Estimates from a network trained on simulations for real and hypothetical materials.

| Formula | Theory | Remark | Result |
|---|---|---|---|
| amorphous Ge24Se67Te9 | ML-r2SCAN+D3 | a learned potential made the glass | estimated gap without tail states 1.6 eV |
| amorphous Si0.83Ta0.11Ti0.06OxNy (N/(N+O) = 0.32) | ML-HSE06 hybrid DFT | a learned potential made the glass | estimated gap with tail states 3.2 eV |
| amorphous TiO2-Al2O3-SiO2 (32.7 mol% SiO2 and 21.2 mol% Al2O3, balance TiO2) | ML-r2SCAN meta-GGA | a learned potential made the glass | estimated gap with tail states 3.0 eV |
| amorphous Ta0.61Si0.26Y0.13OxNy (N/(N+O) = 0.4) | ML-HSE06 hybrid DFT | a learned potential made the glass | estimated gap with tail states 3.3 eV |
| amorphous Sb3Si4Te93 | ML-r2SCAN+D3 | a learned potential made the glass | estimated gap without tail states 0.9 eV |
| amorphous Si83Y17 oxide | ML-HSE06 hybrid DFT | a learned potential made the glass | estimated gap with tail states 6.0 eV |
| amorphous Al61Si27Ta12 oxide | ML-HSE06 hybrid DFT | a learned potential made the glass | estimated gap with tail states 5.2 eV |
| amorphous Si0.54Al0.42Sr0.04OxNy (N/(N+O) = 0.3) | ML-HSE06 hybrid DFT | a learned potential made the glass | estimated gap with tail states 4.5 eV |
| amorphous Sc2O3-Al2O3-SiO2 (32.5 mol% Sc2O3 and 26.2 mol% Al2O3, balance SiO2) | ML-HSE06 hybrid DFT | a learned potential made the glass | estimated gap with tail states 5.5 eV |
| amorphous Si0.71Al0.21Sc0.08OxNy (N/(N+O) = 0.37) | ML-r2SCAN meta-GGA | a learned potential made the glass | estimated gap with tail states 3.1 eV |
| amorphous Ga19Ge32S49 | ML-r2SCAN+D3 | a learned potential made the glass | estimated gap without tail states 1.7 eV |
| amorphous S19Te81 | ML-HSE06 hybrid DFT | a learned potential made the glass | estimated gap without tail states 1.2 eV |
| amorphous Ge27S56Sb17 | ML-HSE06 hybrid DFT | a learned potential made the glass | estimated gap without tail states 2.3 eV |
| amorphous Ge20S49Sb5Sn11Te15 | ML-r2SCAN+D3 | a learned potential made the glass | estimated gap without tail states 1.6 eV |
| amorphous Bi18Ge12Se70 | ML-HSE06 hybrid DFT | a learned potential made the glass | estimated gap without tail states 2.0 eV |
| amorphous Ge36Si10Te54 | ML-HSE06 hybrid DFT | a learned potential made the glass | estimated gap without tail states 1.3 eV |
| amorphous Se35Sb8S57 | ML-HSE06 hybrid DFT | a learned potential made the glass | estimated gap without tail states 2.4 eV |
| amorphous Ge26S10Se64 | ML-HSE06 hybrid DFT | a learned potential made the glass | estimated gap without tail states 2.5 eV |
| amorphous Si46Al38Sr16 oxide | ML-r2SCAN meta-GGA | a learned potential made the glass | estimated gap with tail states 4.4 eV |
| amorphous Ga17S58Te25 | ML-r2SCAN+D3 | a learned potential made the glass | estimated gap without tail states 1.2 eV |
| amorphous Al2O3-doped GeO2 (22 mol% Al2O3) | ML-HSE06 hybrid DFT | a learned potential made the glass | estimated gap with tail states 4.7 eV |
| amorphous Al2O3-SrO-SiO2 (37 mol% Al2O3 and 8.2 mol% SiO2, balance SrO) | ML-r2SCAN meta-GGA | a learned potential made the glass | estimated gap with tail states 3.8 eV |
| amorphous Ta2O5-Al2O3-La2O3-SiO2 (27.3 mol% Al2O3, 18.2 mol% SiO2 and 11.8 mol% La2O3, balance Ta2O5) | ML-HSE06 hybrid DFT | a learned potential made the glass | estimated gap with tail states 5.0 eV |
| amorphous SiO2-Ta2O5-Sc2O3 (22.3 mol% Ta2O5 and 5.1 mol% Sc2O3, balance SiO2) | ML-r2SCAN meta-GGA | a learned potential made the glass | estimated gap with tail states 4.0 eV |
| amorphous Ge4Ga10S86 | ML-HSE06 hybrid DFT | a learned potential made the glass | estimated gap without tail states 2.6 eV |
| amorphous Al0.49Si0.47Y0.04OxNy (N/(N+O) = 0.35) | ML-r2SCAN meta-GGA | a learned potential made the glass | estimated gap with tail states 3.4 eV |
| amorphous Y2O3-Al2O3-SiO2 (28.1 mol% Al2O3 and 24.6 mol% SiO2, balance Y2O3) | ML-r2SCAN meta-GGA | a learned potential made the glass | estimated gap with tail states 4.3 eV |
| amorphous Al40Se31Sr17Ti12 oxide | ML-HSE06 hybrid DFT | a learned potential made the glass | estimated gap with tail states 4.6 eV |
| amorphous Si62Ta26Ti12 oxide | ML-HSE06 hybrid DFT | a learned potential made the glass | estimated gap with tail states 4.9 eV |
| amorphous Al50La30Si11Sc9 oxide | ML-HSE06 hybrid DFT | a learned potential made the glass | estimated gap with tail states 5.4 eV |
| amorphous Al0.63Ga0.34Sc0.03O1.5 | ML-HSE06 hybrid DFT | a learned potential made the glass | estimated gap with tail states 4.8 eV |
| amorphous Ge27Si7Te25Se41 | ML-HSE06 hybrid DFT | a learned potential made the glass | estimated gap without tail states 1.7 eV |